{"compound": "Na₂MgB₄N₄H₂₀", "space_group": "I4₁/a", "method": "ML-r2SCAN", "bulk modulus B [GPa]": 16}
{"compound": "C24H24Cu2N6O12", "space_group": "P-1", "method": "ML-r2SCAN+rVV10", "bulk modulus B [GPa]": 16}
{"compound": "Ti₂CoPt", "space_group": "P2/m", "method": "ML-r2SCAN", "bulk modulus B [GPa]": 176}
{"compound": "V₂Zn₃Al₃", "space_group": "Pmmm", "method": "ML-r2SCAN", "bulk modulus B [GPa]": 116}
{"compound": "Ba₆PdNi₂Au", "space_group": "R3", "method": "ML-r2SCAN", "bulk modulus B [GPa]": 20}
{"compound": "Pd₇RuSi₂", "space_group": "I4/mmm", "method": "ML-r2SCAN", "bulk modulus B [GPa]": 186}
{"compound": "TlZnV₃O₉", "space_group": "Pbcm", "method": "ML-r2SCAN", "bulk modulus B [GPa]": 41}
{"compound": "Co₂Pd₉Cu", "space_group": "P4/mmm", "method": "ML-r2SCAN", "bulk modulus B [GPa]": 181}
{"compound": "Cu₂GeSe₄", "space_group": "R-3m", "method": "ML-r2SCAN", "bulk modulus B [GPa]": 44}
{"compound": "CrSbSe", "space_group": "P2₁/c", "method": "ML-r2SCAN+rVV10", "bulk modulus B [GPa]": 72}
{"compound": "Hf2OsBi", "space_group": "P4/mmm", "method": "ML-r2SCAN", "bulk modulus B [GPa]": 88}
{"compound": "YPdGa3Ge", "space_group": "I4mm", "method": "ML-r2SCAN", "bulk modulus B [GPa]": 89}
{"compound": "Ca₂Au₂Ir₃", "space_group": "C2/m", "method": "ML-r2SCAN", "bulk modulus B [GPa]": 126}
{"compound": "Zn₇Mo₃O₇F₂₃", "space_group": "P-4m2", "method": "ML-r2SCAN", "bulk modulus B [GPa]": 75}
{"compound": "Ra₂LiInFe₃F₁₄", "space_group": "P2₁/c", "method": "ML-r2SCAN+U", "bulk modulus B [GPa]": 61}
{"compound": "SnPd₃Ge", "space_group": "P4/nmm", "method": "ML-r2SCAN", "bulk modulus B [GPa]": 134}